These calculated values have been blurred a little, so none is exact

baddeleyite (ZrO₂), Ti_Zr–V_Zr complex
functional: approximate HSE06
remark: some electrons of Ti_Zr–v_Zr(-5) may be the host's own; Ti_Zr–v_Zr(-5) may not be converged; Ti_Zr–v_Zr can rearrange into a lower defect; v_Zr can rearrange into a lower defect
pair binding energy (positive means attraction) for (Ti_Zr–V_Zr)⁵⁻ formed from Ti_Zr⁻ + V_Zr⁴⁻: -0.1 eV

monoclinic HfO₂, Ba_Hf–V_O complex
functional: approximate HSE06
remark: at or just beyond a band edge in HSE06
trap level Et − Ev (4-/3-): 5.4 eV

alpha-Al₂O₃, C_O–Hf_Al complex
functional: approximate HSE06
remark: C_O–Hf_Al(+5) may not be converged; C_O–Hf_Al(+4) may not be converged; the host may rearrange around C_O–Hf_Al(+4); the host may rearrange around C_O–Hf_Al(+5)
trap level Et − Ev (4+/5+): 0.31 eV

InGaZnO₄ (#10), Mg_Zn–V_Zn complex, ordered alloy phase
functional: approximate HSE06
remark: the host may rearrange around Mg_Zn–v_Zn(+1); a lower state of Mg_Zn–v_Zn(+1) may be missing
trap level Et − Ev (2-/+): 0.94 eV

GaN, As_N–P_N complex
functional: approximate HSE06
trap level Et − Ev (+/2+): 1.29 eV

monoclinic Ga₂O₃, Li_Ga
functional: approximate HSE06
trap level Et − Ev (-/0): 0.93 eV

ordered Hf₀.₅Zr₀.₅O₂ (#7), La_Zr–Ti_Hf complex, ordered alloy phase
functional: approximate HSE06
trap level Et − Ev (2-/-): 3.78 eV

alpha-quartz SiO₂ (#154), V_O–Hᵢ complex
functional: approximate HSE06
remark: v_O–H_i(+3) is lower with its parts further apart; v_O–H_i(+3) may not be converged
trap level Et − Ev (+/3+): 1.23 eV

3C-SiC (F-43m), O on C's site next to P on Si's site
functional: approximate HSE06
pair binding energy (positive means attraction) for (O_C–P_Si)³⁺ formed from O_C²⁺ + P_Si⁺: -1.55 eV

Si, S_Si–Cᵢ complex
functional: approximate HSE06
remark: S_Si–C_i can rearrange into a lower defect
pair binding energy (positive means attraction) for (S_Si–Cᵢ)⁺ formed from S_Si⁺ + Cᵢ⁰: 2.06 eV